Surrogate-model predictions for real and hypothetical materials (not calculations).

At the ML-r2SCAN with HSE06's shift level, non-crystalline Pb0.39Si0.14Te0.41S0.06 (remark: a learned potential made the glass; this method failed a lab check) shows an estimated Tauc gap of 0.94 eV.
According to ML-r2SCAN with HSE06's shift, non-crystalline Si0.6Y0.25Al0.15O1.8 (remark: a learned potential made the glass; this method failed a lab check) has an estimated Tauc gap of 6.54 eV.
According to ML-r2SCAN with HSE06's shift, a-Bi–Nb–Si–O (27.4 at.% Bi, 5.2 at.% Nb, 4.4 at.% Si and 63 at.% O) (remark: a learned potential made the glass; this method failed a lab check) has an estimated Tauc gap of 3.49 eV.
According to ML-r2SCAN with HSE06's shift, non-crystalline ZrYSiHfOxNy (Zr:Y:Si:Hf = 44:30:15:11, O:N = 50:50) (remark: a learned potential made the glass; this method failed a lab check) has an estimated Tauc gap of 3.29 eV.
At the ML-r2SCAN with HSE06's shift level, non-crystalline Ta0.67Si0.29Zr0.04O2.335 (remark: a learned potential made the glass; this method failed a lab check) shows an estimated Tauc gap of 4.89 eV.
At the ML-r2SCAN with HSE06's shift level, amorphous Ta56Ti31Sr13 oxide (remark: a learned potential made the glass; this method failed a lab check) shows an estimated Tauc gap of 4.36 eV.
At the ML-r2SCAN with HSE06's shift level, non-crystalline Si0.56Ti0.23Zr0.21O2 (remark: a learned potential made the glass; this method failed a lab check) shows an estimated Tauc gap of 4.66 eV.
At the ML-r2SCAN with HSE06's shift level, non-crystalline Si0.65Na0.27Mg0.08O1.515 (remark: a learned potential made the glass; this method failed a lab check) shows an estimated Tauc gap of 6.01 eV.
According to ML-r2SCAN with HSE06's shift, amorphous Hf86Sr8Lu6 oxide (remark: a learned potential made the glass; this method failed a lab check) has an estimated Tauc gap of 5.51 eV.
At the ML-r2SCAN with HSE06's shift level, non-crystalline Hf0.52Ba0.39Zr0.09O1.61 (remark: a learned potential made the glass; this method failed a lab check) shows an estimated Tauc gap of 5.32 eV.
According to ML-r2SCAN with HSE06's shift, non-crystalline Sn0.04Te0.96 (remark: a learned potential made the glass; this method failed a lab check) has an estimated Tauc gap of 0.38 eV.
At the ML-r2SCAN with HSE06's shift level, amorphous Y83Al9Mg8 oxynitride with 85% N (remark: a learned potential made the glass; this method failed a lab check) shows an estimated Tauc gap of 2.73 eV.